ZnAlAsS (Pmm2, no. 25) by ML-B3LYP -> estimated energy band gap 2.3 eV
Sr5Cu4Zn (Pc, no. 7) by ML-DFT (r2SCAN) -> ωp 2.8 eV
AlN/In0.25Al0.125Ga0.625N heterostructure, strained to GaN (10−10) by ML-HSE06 + spin-orbit coupling (remark: this method failed a lab check) -> CBO (In0.25Al0.125Ga0.625N relative to AlN) -1.6 eV
Au(111) on top of SnO2(100) (rutile structure) by ML-r²SCAN+rVV10 (remark: this method failed a lab check) -> work of interfacial separation per unit area 0.7 J/m²
P6422 TaSi2(0001) on P42/ncm AuI(001) by ML-r²SCAN+rVV10 (remark: this method failed a lab check) -> interface separation energy 0.6 J/m²
bilayer Mg2Ga2Te5 by ML-r²SCAN+rVV10 (remark: this method failed a lab check) -> separation work 0.24 J/m²
C14H14O4 (F-43c, no. 219), neutral C vacancy, C-rich by ML-DFT (r2SCAN) -> E_f 0.2 eV
AlTiSiO5 (Pnma, no. 62) by ML-r²SCAN+U -> valence-band hole effective mass 21 m0
MgSSe (68.75% Se)/InAlP (75% In) heterostructure, strained to Zn0.25Cd0.75Se (001) by ML-HSE06 + spin-orbit coupling (remark: this method failed a lab check) -> VBO (MgS0.3125Se0.6875 relative to In0.75Al0.25P) -1.4 eV
La2InGe2 (201) (P4/mbm, no. 127) by ML-DFT (r2SCAN) -> work function φ 3.4 eV
barium orthoarsenate (R-3m, no. 166), Ba-site Sr, in the growth limit that most favours this defect by ML-r²SCAN with HSE06 band edges (remark: further charges may be stable) -> ΔHf (EF = E_VBM + Eg/2) 0.1 eV
NiPd4 (I4/m, no. 87), neutral Ni vacancy, Ni-rich by ML-DFT (r2SCAN) -> E_f 1.1 eV
Mg5Al2Fe5Pt6 (Cmmm, no. 65) by ML-DFT (r2SCAN) -> ωp 3.8 eV
BiMo on amorphous HfO2 by ML-DFT (r2SCAN) (remark: a learned potential made the glass; this method failed a lab check) -> effective work function 4.2 eV
Mg3Sc2Zn2Si4Ir5 (P4/nmm, no. 129) by ML-DFT (r2SCAN) -> K0 141 GPa
Cu2GaBS4 (I-4, no. 82), Cu-site Mn by ML-hybrid DFT (HSE06) (remark: further charges may be stable) -> E(0/+1) - E_VBM 2.4 eV
AlAsP (50% P)/AlAsP (43.75% P) heterostructure, strained to GaAs (001) by ML-HSE06 + spin-orbit coupling (remark: this method failed a lab check) -> VBO (AlAs0.5P0.5 relative to AlAs0.5625P0.4375) 0.0 eV
Y3Te4 (411) (I-43d, no. 220) by ML-DFT (r2SCAN) -> energy of adsorption of OH (r²SCAN meta-GGA) -2.5 eV
Sr2Bi2ZnTi3O12 (20-1) (Cm, no. 8) by ML-DFT (r2SCAN) -> surface energy 1.0 J/m²
CoSn2 on 4H-SiC(0001) by ML-DFT (r2SCAN) -> interfacial energy γ 1.4 J/m²
SrZnTi2O6 (P21/c, no. 14) by ML-DFT (r2SCAN) (remark: without LO-TO splitting) -> highest-frequency Γ mode without LO–TO splitting 790 cm⁻¹
CuZn4Al (Fmmm), (101) surface by ML-DFT (r2SCAN) -> work function φ 4.3 eV
Mn3Cr2Si3O12 garnet by ML-r²SCAN+U, with HSE06's ε∞ -> static k value 12
fcc Al(110) grown on orthorhombic GeS(100) by ML-r²SCAN+rVV10 (remark: this method failed a lab check) -> interface separation energy 0.7 J/m²
HfSiS/monolayer antimonene by ML-r²SCAN+rVV10 -> unrelaxed work of adhesion 0.3 J/m²
glassy Ga22.5Ta13.2O59.1N5.1 by ML-hybrid DFT (HSE06) (remark: a learned potential made the glass) -> estimated bandgap with tail states 4.2 eV
ScHfTiB6 (P-6m2, no. 187), vacancy-mediated Ti self-diffusion, path: the easiest by ML-r²SCAN on a learned potential's paths -> E_mig 4.7 eV
amorphous Si80Sr14Al6 oxynitride with 72% N by ML-DFT (r2SCAN) (remark: a learned potential made the glass) -> total dielectric constant (electronic + ionic) 9
Pb(100)/monolayer PbI2 by ML-r²SCAN+rVV10 -> unrelaxed work of adhesion 0.2 J/m²
Cr2H3IrS6 (P-1, no. 2), S-site F by ML-r²SCAN+rVV10 with HSE06 band edges (remark: further charges may be stable) -> E(0/+1) - E_VBM 1.2 eV
Ag2Mn2GeS6 (C2/m, no. 12), Ag vacancy by ML-hybrid DFT (HSE06) (remark: further charges may be stable) -> E(-1/0) - E_VBM 0.1 eV
HgMgS (31.25% Hg)/AlAs heterostructure, strained to InP (110) by ML-HSE06 + spin-orbit coupling (remark: this method failed a lab check) -> VBO (Hg0.3125Mg0.6875S relative to AlAs) -1.3 eV